Estimates from a network trained on simulations for known or invented materials.

Q: What does ML-DFT-r2SCAN give for amorphous Co81Ta10Al9 (remark: a learned potential made the glass)?
A: The E_form is 0.02 eV/atom.

Task: estimate the ML-r2SCAN+rVV10 result for melt-quenched amorphous La2O3–Y2O3–ZrO2–Ta2O5 (28.9 mol% La2O3, 21.5 mol% Y2O3, 34.7 mol% ZrO2, 14.9 mol% Ta2O5) (remark: a learned potential made the glass).
Answer: E_form -3.66 eV/atom

Q: What does ML-r2SCAN+rVV10 give for W(110) on LaInO3(010) (orthorhombic perovskite structure) (remark: this method failed a lab check)?
A: The ideal work of separation is 3.07 J/m2.

Q: What does ML-r2SCAN+rVV10 give for melt-quenched amorphous S25Se50Zr25 (remark: a learned potential made the glass)?
A: The E_form is -1.02 eV/atom.

Q: What does ML-DFT-HSE06 give for the (10-1) surface of monoclinic Cu3(NbO4)2 (P21/c) (from the bulk band edges)?
A: The ionisation energy is 7.79 eV.

Task: estimate the ML-r2SCAN+rVV10 result for melt-quenched amorphous Al2O3–SiO2–ZrO2 (37.9 mol% Al2O3, 49.7 mol% SiO2, 12.4 mol% ZrO2) (remark: a learned potential made the glass).
Answer: E_form -3.13 eV/atom

Task: estimate the ML-DFT-r2SCAN result for a dilute Y solute in A15 Nb.
Answer: solution energy referenced to the solute's elemental chemical potential 1.31 eV

Task: estimate the ML-r2SCAN+rVV10 result for the (01-15) surface of rhombohedral Sc2Ru3Zn (R-3m).
Answer: E_vac − E_F 4.04 eV